Sn2O(PO4)2 (space group P-1, triclinic), 300 K
functional: ML-r²SCAN
median heat-carrier MFP: 19.7 nm